Formula & Symmetry & Theory & Remark & Result \\
\hline
Im$\bar{3}$m Li(100)/Amm2 KNbO$_3$(100) contact & - & ML-r2SCAN+rVV10 with HSE06 band edges & this method failed a lab check & Schottky barrier Φ$_n$ 0.06 eV \\
Nb$_2$CoB$_2$(101) surface & P4/mnc & ML-r²SCAN & - & surface formation energy 3.20 J m⁻² \\